# Properties predicted by machine learning for materials that may not exist (not simulated directly)

At the ML-r2SCAN level, monoclinic Ba3RaMg3Te3O13 (space group P21/c) shows a hole effective mass of 3.16 mₑ.
According to ML-r2SCAN+rVV10, Na4BrF3 (space group Cmmm) has a hole effective mass of 3.4 mₑ.
According to ML-r2SCAN+U, monoclinic Y3Sc3Fe2O12 (space group C2) has a hole effective mass of 8.9 mₑ.
At the ML-r2SCAN+rVV10 level, orthorhombic Ag3TaTe2Se2 (space group Cmm2) shows a hole effective mass of 0.56 mₑ.
At the ML-r2SCAN+rVV10 level, monoclinic Cs3KGe8Cl20 (space group C2/c) shows a hole effective mass of 3.4 mₑ.
At the ML-r2SCAN+rVV10 level, SrCaZr3Sc2PbO12 (space group P-1) shows a hole effective mass of 2.28 mₑ.
According to ML-r2SCAN+rVV10, rhombohedral CsKCl2 (space group R-3m) has a hole effective mass of 3.9 mₑ.
At the ML-r2SCAN level, cubic Ba2TmTaO6 (space group Fm-3m) shows a hole effective mass of 2.15 mₑ.